Predictions of a model fitted to DFT for possibly hypothetical materials:

With ML-r2SCAN with HSE06 band edges, we obtain for H at an interstitial site (H_i) in orthorhombic Al2 Ca5 P6 [Pbam, no. 55] (in the growth that favours it most) (remark: further charges may be stable) an energy of defect formation with the Fermi level at the gap centre of 1.1 eV.

With ML-r2SCAN with HSE06 band edges, we obtain for interstitial Na in Cu6Hg3As4S12 [R3] (in the growth that favours it most) (remark: further charges may be stable) an energy of defect formation with the Fermi level at the gap centre of 1.4 eV.

Calculations on interstitial H in Ga2SiSe [I-42d] with an ML model of the study of a defect (r2SCAN, against HSE06's band edges) (remark: further charges may be stable) yield a ΔH_f of the defect at E_F = E_VBM + E_g/2 in its most favorable growth limit of 1.6 eV.

With ML-r2SCAN+rVV10 with HSE06 band edges, we obtain for Pd vacancy in Rb2PdCl6 [Fm-3m] (in the growth that favours it most) (remark: further charges may be stable) an energy of defect formation with the Fermi level at the gap centre of 4.9 eV.

With an ML model of the study of a defect (r2SCAN+rVV10, against HSE06's band edges), we obtain for As on Se's site in Zn2TeSe [P-4m2] (remark: further charges may be stable) a ΔH_f of the defect at E_F = E_VBM + E_g/2 in its most favorable growth limit of 0.1 eV.

Calculations on substitutional W on the Nb site (WNb) in monoclinic SrNb2O6 (in the growth that favours it most) with ML-r2SCAN with HSE06 band edges (remark: further charges may be stable) yield an energy of defect formation with the Fermi level at the gap centre of -1.6 eV.

With ML-r2SCAN with HSE06 band edges, we obtain for a Te monovacancy (VTe) in monoclinic Na4 Si2 Te6 Yb1 [C2, no. 5] (in the growth that favours it most) (remark: further charges may be stable) an energy of defect formation with the Fermi level at the gap centre of 1.6 eV.

Calculations on a Cs-on-Y antisite defect (CsY) in monoclinic Cs1 S8 Y5 [C2/m, no. 12] (in the growth that favours it most) with ML-r2SCAN+rVV10 with HSE06 band edges (remark: further charges may be stable) yield an energy of defect formation with the Fermi level at the gap centre of 2.3 eV.

Calculations on Co on Zn's site in CdZnSe2 [Cm] (in the growth that favours it most) with ML-r2SCAN+rVV10 with HSE06 band edges (remark: further charges may be stable) yield an energy of defect formation with the Fermi level at the gap centre of 0.1 eV.

With an ML model of the study of a defect (r2SCAN, against HSE06's band edges), we obtain for Se at an interstitial site (Se_i) in rhombohedral Gd4 H9 Li3 N8 [R3, no. 146] (remark: further charges may be stable) a ΔH_f of the defect at E_F = E_VBM + E_g/2 in its most favorable growth limit of 3.7 eV.

Calculations on substitutional Y on the Sr site (YSr) in orthorhombic Ag1 La1 S1 Se2 Sr1 [Cmcm, no. 63] (in the growth that favours it most) with ML-r2SCAN+rVV10 with HSE06 band edges (remark: further charges may be stable) yield an energy of defect formation with the Fermi level at the gap centre of 1.2 eV.

Calculations on an O monovacancy (VO) in hexagonal Bi1 Nb7 O19 [P-6c2, no. 188] (in the growth that favours it most) with ML-r2SCAN with HSE06 band edges (remark: further charges may be stable) yield an energy of defect formation with the Fermi level at the gap centre of -0.5 eV.

With ML-r2SCAN with HSE06 band edges, we obtain for substitutional As on the O site (AsO) in monoclinic In1 Nb1 O5 Sr1 [C2/c, no. 15] (in the growth that favours it most) (remark: further charges may be stable) an energy of defect formation with the Fermi level at the gap centre of 2.1 eV.

With ML-r2SCAN with HSE06 band edges, we obtain for a Ge-on-K antisite defect (GeK) in tetragonal Ga1 Ge4 K1 Se10 [I-4, no. 82] (in the growth that favours it most) (remark: further charges may be stable) an energy of defect formation with the Fermi level at the gap centre of 1.2 eV.

Calculations on Cu at an interstitial site (Cu_i) in orthorhombic S3 W1 [Pna21, no. 33] (in the growth that favours it most) with ML-r2SCAN with HSE06 band edges (remark: further charges may be stable) yield an energy of defect formation with the Fermi level at the gap centre of 0.5 eV.

Calculations on substitutional Sb on the Te site (SbTe) in monoclinic Cu2 S1 Si1 Te3 Zn1 [Cm, no. 8] (in the growth that favours it most) with ML-r2SCAN with HSE06 band edges (remark: further charges may be stable) yield an energy of defect formation with the Fermi level at the gap centre of 0.8 eV.